Predictions of a model fitted to DFT for materials that may not exist (not first-principles results).

1. Sr3MgTa2O9 (P-3m1): ML-r²SCAN shear elastic modulus 96 GPa
2. BaAg6S4 (I4/mmm): ML-r²SCAN shear elastic modulus 14.3 GPa
3. C12H12NaTl5Br2O22S4 (P-1): ML-r²SCAN+rVV10 shear elastic modulus 7.8 GPa
4. Ti3V2B4 (Pm): ML-r²SCAN shear elastic modulus 189 GPa